| crystal | symmetry | functional | E$_g$ (r2SCAN+SOC) [eV] |
|---|---|---|---|
| orthorhombic ordered K$_{0.5}$Rb$_{0.5}$La$_2$AgS$_4$ | I222 | ML-r2SCAN + spin-orbit coupling | 2.05 |
| Mg4Te3O | P2/c | ML-r2SCAN + spin-orbit coupling | 1.77 |
| triclinic Be$_{18}$H$_{14}$Te$_4$N$_2$O$_6$ | P$\bar{1}$ | ML-r2SCAN + spin-orbit coupling | 2.44 |
| cristobalite-type phosphorus oxynitride | I2$_1$2$_1$2$_1$ | ML-r2SCAN + spin-orbit coupling | 5.73 |
| monoclinic AsOF | P2$_1$/c | ML-r2SCAN + spin-orbit coupling | 4.42 |
| monoclinic C$_{14}$H$_{10}$ClN$_3$ | Cc | ML-r2SCAN + spin-orbit coupling | 2.55 |
| triclinic NbH$_{10}$N$_4$OS$_2$Cl$_3$ | P1 | ML-r2SCAN + spin-orbit coupling | 2.30 |
| monoclinic SnNpRb$_2$Se$_4$ | P2/m | ML-r2SCAN + spin-orbit coupling | 0.43 |
| monoclinic Rb$_2$GeSe$_3$ | C2/m | ML-r2SCAN + spin-orbit coupling | 1.83 |
| SrCa2SbCl3 | P4/mmm | ML-r2SCAN + spin-orbit coupling | 1.48 |
| monoclinic SrBAgTe$_3$ | P2$_1$/m | ML-r2SCAN + spin-orbit coupling | 0.62 |
| rhombohedral MoAl$_2$K$_3$O$_3$F$_9$ | R3 | ML-r2SCAN + spin-orbit coupling | 3.88 |
| rhombohedral ordered BaHf$_{0.5}$Zr$_{0.5}$S$_3$ | R$\bar{3}$m | ML-r2SCAN + spin-orbit coupling | 0.67 |
| Cs3Ca2PaSe6 | C2/m | ML-r2SCAN + spin-orbit coupling | 1.81 |
| tetragonal CdK$_2$GeSe$_4$ | I$\bar{4}$2m | ML-r2SCAN + spin-orbit coupling | 2.01 |
| rhombohedral IrAuO$_2$ | R$\bar{3}$m | ML-r2SCAN + spin-orbit coupling | 0.49 |